{"compound": "ScTaGa", "space_group": "P4/nmm", "method": "ML-DFT (r2SCAN)", "L* (CIELAB colour)": 77.7}
{"compound": "Rb3InBr6", "space_group": "P21/c", "method": "ML-r2SCAN+rVV10", "spacing of the two lowest CBs [eV]": 0.15}
{"compound": "NaMgScCdO5", "space_group": "P3", "method": "ML-r2SCAN shifted to the HSE06 gap", "optical birefringence at 589 nm": 0.144}
{"compound": "Hf₃ScC₅", "space_group": "P2₁/m", "method": "ML-DFT (r2SCAN)", "total magnetic moment per atom [μ_B/atom]": 0.000}
{"compound": "CoVS₄", "space_group": "P2/m", "method": "ML-r2SCAN+rVV10", "logarithmic volume derivative of the magnetic moment": 1.69}
{"compound": "AgCr₃S₅", "space_group": "C2/m", "method": "ML-r2SCAN shifted to the HSE06 gap", "589 nm refractive index": 3.72}
{"compound": "AuYS₂", "space_group": "R3̄m", "method": "ML-DFT (r2SCAN)", "band strength A of the most intense IR absorption [km/mol]": 827}
{"compound": "ordered Ba₀.₅Sr₀.₅IrN", "space_group": "P4̄m2", "method": "ML-DFT (r2SCAN)", "plasmonic FOM (−Re ε/Im ε) at 633 nm": 0.44}
{"compound": "Bi₆AuO₁₂", "space_group": "R3̄", "method": "ML-DFT (r2SCAN)", "density ρ [g cm⁻³]": 9.4}
{"compound": "LaRh2Au2", "space_group": "P4/nmm", "method": "ML-DFT (r2SCAN)", "imaginary part of the interband dielectric function at 1.5 eV": 29.4}
{"compound": "Hf₄Zn₂CN", "space_group": "P3̄m1", "method": "ML-DFT (r2SCAN)", "imaginary part of the interband dielectric function at 0.75 eV": 29.2}
{"compound": "CaSnGe", "space_group": "Cmcm", "method": "ML-DFT (r2SCAN)", "volume-normalised absorption cross-section of a small spherical particle in water over 400–700 nm [μm²/μm³]": 18.0}
{"compound": "AgTiSi2O7", "space_group": "C2", "system": "at 300 K", "method": "ML-DFT (r2SCAN)", "median MFP of heat-carrying phonons [nm]": 5.6}
{"compound": "V₄Ru₂N", "space_group": "Fd3̄m", "method": "ML-DFT (r2SCAN)", "spin polarization at the Fermi level [%]": 8}
{"compound": "Lu₂HfMn₂Al₃Os", "space_group": "R3m", "method": "ML-DFT (r2SCAN)", "mean atomic volume [A^3/atom]": 17.9}
{"compound": "BaAl2TeO6", "space_group": "C2/c", "method": "ML-DFT (r2SCAN)", "total magnetic moment per atom [μ_B/atom]": 0.000}
{"compound": "WN2", "space_group": "P-6m2", "method": "ML-DFT (r2SCAN)", "band gap E_g neglecting spin-orbit coupling (r2SCAN) [eV]": 1.08}
{"compound": "non-crystalline Al–Si–Zr–O (23.5 at.% Al, 7.8 at.% Si, 6 at.% Zr and 62.8 at.% O)", "method": "ML-r2SCAN+rVV10", "remark": "a learned potential made the glass", "average cation coordination number": 4.73}
{"compound": "Mn₂ZnIn₆Sb₆Se₃", "space_group": "P31m", "method": "ML-r2SCAN+rVV10", "density ρ [g cm⁻³]": 5.49}
{"compound": "Ag₂BiSiO₅", "space_group": "P3̄", "method": "ML-r2SCAN+rVV10", "total magnetic moment per atom [μ_B/atom]": 0.001}
{"compound": "C3S2", "space_group": "Cmce", "method": "ML-DFT (r2SCAN)", "energy of cohesion [eV atom⁻¹]": 5.16}
{"compound": "TaPdMn₄", "space_group": "F4̄3m", "method": "ML-DFT (r2SCAN)", "mean atomic volume [A^3/atom]": 13.9}
{"compound": "Li₃PaO₄", "space_group": "I4/mmm", "method": "ML-DFT (r2SCAN)", "bulk/shear modulus ratio": 1.62}